CdZn2Te3 in No. 9 by ML-r²SCAN+rVV10 → m_h* (DOS) 1.1 m0
Zn3FeSi3 in No. 12 by ML-DFT-r2SCAN → spin-orbit-corrected cohesive energy E_coh 3.2 eV atom⁻¹